Bear in mind that Cd0.25Zn0.75Te has an ML-estimated thermal conductivity of 3.72 W/(m K).